Compound & Theory & Remark & Schottky barrier to the conduction band [eV] \\
\hline
ML GaS contacted by VSe$_{2}$ & ML-r2SCAN+rVV10 with HSE06 band edges & this method failed a lab check & 1.58 \\
ML phosphorene contacted by Fe (100) & ML-r2SCAN+rVV10 with HSE06 band edges & this method failed a lab check & 0.71 \\
ML InSe contacted by Ru (11-20) & ML-r2SCAN+rVV10 with HSE06 band edges & this method failed a lab check & 1.03 \\
ML SnS$_{2}$ contacted by Al (100) & ML-r2SCAN+rVV10 with HSE06 band edges & this method failed a lab check & 0.71 \\